# Output of a DFT surrogate for materials that may not exist

According to ML-r2SCAN, NbPt on amorphous Al2O3 with 2 O/nm² between them (remark: a learned potential made the glass; this method failed a lab check) has an effective work function of 4.49 eV.
At the ML-r2SCAN level, CrPt on amorphous ZrO2 (remark: a learned potential made the glass; this method failed a lab check) shows an effective work function of 4.41 eV.
At the ML-r2SCAN level, amorphous HfO$_2$ covered by Ni$_3$V (remark: a learned potential made the glass; this method failed a lab check) shows an effective work function of 4.19 eV.
According to ML-r2SCAN, largely disordered TiMo on amorphous ZrO2 with 7 O/nm² between them (remark: a learned potential made the glass; this method failed a lab check) has an effective work function of 3.78 eV.
According to ML-r2SCAN, amorphous HfO$_2$ covered by Ti$_3$Sr (remark: a learned potential made the glass; this method failed a lab check) has an effective work function of 3.24 eV.
At the ML-r2SCAN level, amorphous ZrO$_2$ covered by Pt$_3$V, with 2 O/nm² at the interface (remark: a learned potential made the glass; this method failed a lab check) shows an effective work function of 4.85 eV.
According to ML-r2SCAN, amorphous HfO$_2$ covered by crystalline Pt$_3$W, with 7 O/nm² at the interface (remark: a learned potential made the glass; this method failed a lab check) has an effective work function of 5.88 eV.
At the ML-r2SCAN level, amorphous HfO$_2$ covered by crystalline MoZr, with 7 O/nm² at the interface (remark: a learned potential made the glass; this method failed a lab check) shows an effective work function of 3.64 eV.
At the ML-r2SCAN level, amorphous HfSiO$_4$ covered by crystalline NbAlN$_2$ (remark: a learned potential made the glass; this method failed a lab check) shows an effective work function of 4.27 eV.
At the ML-r2SCAN level, amorphous HfSiO$_4$ covered by crystalline IrMo, with 2 O/nm² at the interface (remark: a learned potential made the glass; this method failed a lab check) shows an effective work function of 4.92 eV.
According to ML-r2SCAN, crystalline In3AlC4 on amorphous ZrO2 with 4.5 O/nm² between them (remark: a learned potential made the glass; this method failed a lab check) has an effective work function of 3.90 eV.
At the ML-r2SCAN level, largely disordered Pb3Pt on amorphous ZrO2 (remark: a learned potential made the glass; this method failed a lab check) shows an effective work function of 4.09 eV.
According to ML-r2SCAN, amorphous ZrO$_2$ covered by Co$_3$Nb (remark: a learned potential made the glass; this method failed a lab check) has an effective work function of 4.20 eV.
According to ML-r2SCAN, amorphous HfO$_2$ covered by crystalline TaAlC$_2$ (remark: a learned potential made the glass; this method failed a lab check) has an effective work function of 4.41 eV.
At the ML-r2SCAN level, amorphous HfO$_2$ covered by Pt$_3$Cu, with 7 O/nm² at the interface (remark: a learned potential made the glass; this method failed a lab check) shows an effective work function of 6.18 eV.
At the ML-r2SCAN level, amorphous ZrO$_2$ covered by largely disordered CdPt (remark: a learned potential made the glass; this method failed a lab check) shows an effective work function of 4.44 eV.
According to ML-r2SCAN, amorphous HfO$_2$ covered by BeTc (remark: a learned potential made the glass; this method failed a lab check) has an effective work function of 3.92 eV.
According to ML-r2SCAN, amorphous HfSiO$_4$ covered by crystalline IrNb, with 2 O/nm² at the interface (remark: a learned potential made the glass; this method failed a lab check) has an effective work function of 4.65 eV.
At the ML-r2SCAN level, crystalline ZrRh on amorphous Al2O3 with 4.5 O/nm² between them (remark: a learned potential made the glass; this method failed a lab check) shows an effective work function of 4.02 eV.
At the ML-r2SCAN level, amorphous HfO$_2$ covered by Zr$_3$Pt, with 7 O/nm² at the interface (remark: a learned potential made the glass; this method failed a lab check) shows an effective work function of 3.54 eV.
At the ML-r2SCAN level, amorphous HfO$_2$ covered by CuTi (remark: a learned potential made the glass; this method failed a lab check) shows an effective work function of 3.66 eV.
According to ML-r2SCAN, amorphous HfSiO$_4$ covered by LaNb (remark: a learned potential made the glass; this method failed a lab check) has an effective work function of 3.70 eV.
At the ML-r2SCAN level, amorphous HfO$_2$ covered by crystalline NbPt, with 2 O/nm² at the interface (remark: a learned potential made the glass; this method failed a lab check) shows an effective work function of 4.28 eV.
At the ML-r2SCAN level, amorphous ZrO$_2$ covered by crystalline V$_3$Hf, with 4.5 O/nm² at the interface (remark: a learned potential made the glass; this method failed a lab check) shows an effective work function of 3.54 eV.